{"compound": "Sr4Mg3CdBr4Cl12", "space_group": "I41/a", "system": "(101) surface", "method": "ML-DFT (r2SCAN)", "ionization potential [eV]": 7.1}
{"compound": "Mg2Au on CdS(10-10)", "method": "ML-DFT (r2SCAN)", "interfacial energy γ [J m-2]": -0.5}
{"compound": "GdHg₁₁SbSe₄S₇", "space_group": "Pc", "method": "ML-hybrid DFT (HSE06)", "predicted E_gap [eV]": 0.6}
{"compound": "MgGa₂GeN₄", "space_group": "I4̄2m", "system": "antisite Ga on the Ge sublattice", "method": "ML-DD-RSH-CAM", "remark": "further charges may be stable", "(+/0) defect level above the top of the valence band [eV]": 0.4}
{"compound": "Ag₃Pa₇O₁₉", "space_group": "P3̄", "method": "ML-r²SCAN, averaged at 300 K, over all directions", "average hole effective mass [m₀]": 4}
{"compound": "Sc2Mo3O12", "space_group": "C2/c", "system": "(110) surface", "method": "ML-DFT (r2SCAN)", "ionization potential [eV]": 8.8}
{"compound": "ZrN/CdTe(110) interface", "method": "ML-DFT (r2SCAN)", "interfacial energy γ [J m-2]": 1.2}
{"compound": "ordered CuNbTe₀.₅Se₁.₅", "space_group": "C2", "system": "H interstitial defect", "method": "ML-r²SCAN with HSE06 band edges", "remark": "further charges may be stable", "(+/0) defect level above the top of the valence band [eV]": 0.6}
{"compound": "Mg in Ag at 600 K", "method": "ML-DFT (r2SCAN)", "ΔG_seg at grain boundaries [eV]": -0.1}
{"compound": "Si₅₂H₄₈ glass (density 2.266 g/cm³)", "method": "ML-r²SCAN+rVV10", "remark": "a learned potential made the glass", "elastic modulus [GPa]": 94}
{"compound": "Mg34Be3Al24Zn3Pt", "space_group": "I4mm", "system": "(001) surface", "method": "ML-RPBE", "ΔE_O (RPBE) [eV]": -1.4}
{"compound": "BaBi₄Sn₄O₁₅(110)", "space_group": "Cmc2₁", "method": "ML-r²SCAN+rVV10", "ionization potential [eV]": 5.9}